Estimated by a model fitted to DFT

| formula | case | theory | energy gain upon Ta_Hf(0) + K_i(+1) → Ta_Hf–K_i(+1) [eV] |
|---|---|---|---|
| baddeleyite-type HfO2 | K interstitial as a nearest neighbour of a single Ta atom replacing Hf | ML-estimated HSE06 | 0.19 |